Rough figures, taken from calculations and perturbed at random.

Approximate HSE predicts the acceptor level (0/−1) below E_c for the C_N–In_Ga complex in hexagonal gallium(III) nitride to be 2.4 eV.
For reference, the approximate r²SCAN total energy with the impurity replacing As in the first atomic layer of In0.25Ga0.75As minus that with it at the main interface site for Te in place of As at the interface of In0.25Ga0.75As on GaAs(001) (1.56×10¹⁴ per cm²) is 0.0 eV.
With exchange and correlation described by approximate HSE, the highest TS energy among impurity hops for N migration by the vacancy mechanism in AlAs (F-43m, zinc-blende, on As's site, paired with a vacancy of As, charge -1) is 2.50 eV.
Note that the approximate HSE pairing energy for neutral defects (isolated defects minus complex) for the C_O–Cl_O complex in β-gallia is about 0.7 eV.
Modelling sample 14 of the a-Ti0.50(Si,Ge)0.50/Si0.5Ge0.5 contact stack with Se-for-Si substitution at film site 4 (next to 4 Ti and 2 Ge) with approximate HSE06 with spin–orbit coupling, one finds that the shift in the Schottky barrier for electrons is 0.06 eV.
For a system consisting of the Sb-for-Ge substitution at plane 4, site 6 (2 Ge + 2 Si coordination) in wide sample 6 of the a-Ti0.50(Si,Ge)0.50-on-Si0.5Ge0.5 contact, the approximate HSE06 with spin–orbit coupling bulk-to-site segregation energy is -0.8 eV.
The table lists the approximate r²SCAN E_b (solute–vacancy, positive = attractive) for diffusion of the Mg_Nb-V_Nb complex in bcc niobium metal as about 0.38 eV.
What does approximate r2SCAN with HSE06 band edges give for the Schottky barrier to the valence band of V3B2 on top of Ga2AsP(001) (remark: this method failed its lab check)? 1.20 eV.
Result for Si0.5Ge0.5 on (001) Si with Sn substitution for either Ge or Si at the interface (1.69 x 10^14 cm^-2) (remark: the alloy is an ordered stand-in), approximate r²SCAN level, energy difference ΔE (substitutional site in the 3rd Si atomic plane minus main interfacial site): about 0.0 eV.
The approximate HSE value of the pairing energy for neutral defects (isolated defects minus complex) for the V_Ge–O_i complex in zinc-blende Si0.5Ge0.5 (alloy in an ordered configuration) (remark: v_Ge–O_i can rearrange into a lower defect; v_Ge(0) can rearrange into a lower defect) is 2.47 eV.
Using approximate r²SCAN, we find that the segregation energy at the most favorable site for Cu solute in Au at 400 K is about 0.15 eV.
Estimated barrier height for holes going from the first layer to the second layer for the InxGa1−xN (x = 0.0625)/AlxGa1−xN (x = 0.5) heterojunction (substrate: In0.125Al0.875N(0001)) (remark: this method failed a lab check: barrier for holes) (approximate HSE06 with spin–orbit coupling): about 0.4 eV.
Using approximate r²SCAN, we find that the barrier height for holes going from GaAs to Ge for the GaAs/Ge(110) heterointerface is -0.70 eV.
[approximate HSE06 with spin–orbit coupling] The barrier height for holes going from the first layer to the second layer for the Ge/InxGa1−xAs (x = 0.25) heterojunction (substrate: GaAs(110)) is about 0.3 eV.
This section concerns diffusion of the P_Si-V_Si complex in 4H-silicon carbide (q = -2, unpaired electrons: 1), whose highest TS energy among impurity hops in approximate r²SCAN is 3.82 eV.
In the case of a vertical MoxW1−xSe2 (x = 0.75)/MoSe2 heterostructure of monolayers (remark: this method failed a lab check: barrier for holes), the barrier height for holes going from the bottom layer to the top layer from approximate r2SCAN+rVV10 with HSE06 band edges is 0.35 eV.
The approximate HSE06 with spin–orbit coupling functional places the barrier height for electrons going from the first layer to the second layer for AlSb/In0.875Al0.125As on GaSb(001) at about -1.48 eV.
